Values estimated by a neural network for materials that may not exist (not first-principles results):

zinc-blende AlSb
functional: ML-r2SCAN+rVV10
direction-averaged coefficient of linear thermal expansion (CLTE) at 300 K: 4 ppm/°C

W$_5$B$_6$ in Cmmm
functional: ML-r2SCAN
direction-averaged coefficient of linear thermal expansion (CLTE) at 300 K: 6 ppm/°C

Ag$_3$Zn$_4$ in P6$_3$/m
functional: ML-r2SCAN
direction-averaged coefficient of linear thermal expansion (CLTE) at 300 K: 22 ppm/°C

Y$_5$Ge$_6$ in Cmcm
functional: ML-r2SCAN, quasi-harmonic to first order
average linear CTE at 300 K (r2SCAN): 13 ppm/°C

ordered Gd$_2$CBr$_{0.6}$Cl$_{0.4}$ in Cmce
functional: ML-r2SCAN, quasi-harmonic to first order
average linear CTE at 300 K (r2SCAN): 12 ppm/°C

IrIn in Pm$\bar{3}$m
functional: ML-r2SCAN, quasi-harmonic to first order
average linear CTE at 300 K (r2SCAN): 11 ppm/°C

Mn$_4$S in P$\bar{4}$2$_1$c
functional: ML-r2SCAN
direction-averaged coefficient of linear thermal expansion (CLTE) at 300 K: 19 ppm/°C

ZnAl$_2$B$_{28}$ in P1
functional: ML-r2SCAN, quasi-harmonic to first order
average linear CTE at 300 K (r2SCAN): 4 ppm/°C

Yb$_3$Zr$_7$Zn$_{35}$Cu$_7$Ni in P$\bar{1}$
functional: ML-r2SCAN
direction-averaged coefficient of linear thermal expansion (CLTE) at 300 K: 16 ppm/°C

Hf2Mn6Si in Fm-3m
functional: ML-r2SCAN, quasi-harmonic to first order
average linear CTE at 300 K (r2SCAN): 12 ppm/°C

V$_3$BN in Cmcm
functional: ML-r2SCAN
direction-averaged coefficient of linear thermal expansion (CLTE) at 300 K: 6 ppm/°C

Ce2GeN4 in Fd-3m
functional: ML-r2SCAN, quasi-harmonic to first order
average linear CTE at 300 K (r2SCAN): 8 ppm/°C

Li$_5$MgZnAs$_3$ in P3m1
functional: ML-r2SCAN+rVV10, quasi-harmonic to first order
average linear CTE at 300 K (r2SCAN): 22 ppm/°C

Sr$_5$Ta$_2$O$_{10}$ in Cmc2$_1$
functional: ML-r2SCAN
direction-averaged coefficient of linear thermal expansion (CLTE) at 300 K: 9 ppm/°C

YMnAsO6 in P312
functional: ML-r2SCAN, quasi-harmonic to first order
average linear CTE at 300 K (r2SCAN): 5 ppm/°C

OGa$_3$ in Pm$\bar{3}$m
functional: ML-r2SCAN, quasi-harmonic to first order
average linear CTE at 300 K (r2SCAN): 23 ppm/°C

Li$_5$Si$_2$B$_{12}$ in P4/mbm
functional: ML-r2SCAN
direction-averaged coefficient of linear thermal expansion (CLTE) at 300 K: 11 ppm/°C

Lu$_2$MgPb$_3$ in Pmm2
functional: ML-r2SCAN
direction-averaged coefficient of linear thermal expansion (CLTE) at 300 K: 17 ppm/°C

LaCrOS$_2$ in Pnma
functional: ML-r2SCAN
direction-averaged coefficient of linear thermal expansion (CLTE) at 300 K: 9 ppm/°C

Mg$_4$Zr$_2$Al$_2$SnO$_{12}$ in Fd$\bar{3}$m
functional: ML-r2SCAN, quasi-harmonic to first order
average linear CTE at 300 K (r2SCAN): 9 ppm/°C

Ce3GaGe2Ir3 in Pnma
functional: ML-r2SCAN, quasi-harmonic to first order
average linear CTE at 300 K (r2SCAN): 10 ppm/°C

HgPu(PO$_4$)$_2$ in C2/m
functional: ML-r2SCAN, quasi-harmonic to first order
average linear CTE at 300 K (r2SCAN): 7 ppm/°C

MnPtGe in P6$_3$/mmc
functional: ML-r2SCAN, quasi-harmonic to first order
average linear CTE at 300 K (r2SCAN): 16 ppm/°C

TiCoRuPd in F-43m
functional: ML-r2SCAN, quasi-harmonic to first order
average linear CTE at 300 K (r2SCAN): 10 ppm/°C